Machine-learning estimates, not calculations

Calculations on a Cmce Ga(001)/Pm-3m HfRu(111) stack with estimated r2SCAN+rVV10 yield a work of separation of 4 J/m².

Calculations on a F-43m NiMnSb(100)/R-3m RbPrSe$_2$(10-11) stack with estimated r2SCAN+rVV10 (remark: this method failed a lab check: work of separation) yield a work of separation of 0.9 J/m².

Calculations on a Fd-3m YRh$_2$(110)/C2/m TaSb$_2$(001) stack with estimated r2SCAN+rVV10 yield a work of separation of 3.7 J/m².

With estimated r2SCAN+rVV10, we obtain for a Fm-3m ZrB$_{12}$(110)/P6$_3$/mmc Mo$_2$GaC(0001) stack a work of separation of 4.8 J/m².

Calculations on a Cmcm TaB(010)/R-3m Bi(0001) stack with estimated r2SCAN+rVV10 yield a work of separation of 2.1 J/m².

With estimated r2SCAN+rVV10, we obtain for a Fd-3m Ca$_2$Nb$_2$O$_7$(110)/P-3m1 CaZn$_2$As$_2$(0001) stack a work of separation of 0.6 J/m².

Calculations on Cd(0001) on YVO4(110) (zircon structure) with estimated r2SCAN+rVV10 (remark: this method failed a lab check: a work of adhesion's change between two substrates) yield a work of separation of 0.5 J/m².

Calculations on an I4/mcm Fe$_2$B(001)/C2/c BiVO$_4$(010) stack with estimated r2SCAN+rVV10 (remark: this method failed a lab check: work of separation) yield a work of separation of 1.9 J/m².

With estimated r2SCAN+rVV10, we obtain for a Fm-3m Cu(110)/Cmcm NiB(010) stack a work of separation of 2.9 J/m².

Calculations on a Fm-3m ThSe(100)/Pm-3m CuAu$_3$(110) stack with estimated r2SCAN+rVV10 yield a work of separation of 2.4 J/m².

With estimated r2SCAN+rVV10, we obtain for a Pm-3m LiTl(100)/Fm-3m NdTe(100) stack a work of separation of 0.9 J/m².

Calculations on Fm-3m NdSe(100) on P4/mcc NbTe4(100) with estimated r2SCAN+rVV10 yield a work of separation of 1.1 J/m².